Estimates, from a fitted model

For each compound: ML-estimated band gap [eV]; ML-estimated highest Γ-point phonon frequency [cm⁻¹]; ML-estimated Debye temperature [K]; ML-estimated static dielectric constant
Er2MgO4 is 5.83 644 437 14.2
Tl2Ga1.6In0.4SeS3 is 2.40 388 175 23.6
Be3Al2Si6S18 is 4.29 703 392 6.9
Mn2InBr3 is 2.93 224 152 11.7
RbP2Br3O13 is 4.66 1079 268 7.0
Mg2Ag0.85Na0.15InSe4 is 2.15 300 208 8.3
YSe3NO9 is 3.96 1150 263 10.4
Be0.27Mg0.73O is 7.95 726 932 9.6
Rb2Te2As2WBr8 is 1.75 283 122 13.0
Pb0.7Sn0.3S is 0.77 166 204 166
Ho1.99Eu0.01S3 is 2.66 337 286 16.9
Rb3Ta3Ti3As2O18 is 3.20 982 366 31.8
Yb0.3Sm0.7VO4 is 3.49 921 410 12.1
BaGe2Se5 is 2.05 305 184 11.4
Ga5As4P0.9Si0.1 is 1.64 370 351 12.7
CdAg2GeSe4 (I222) is 1.47 283 176 10.5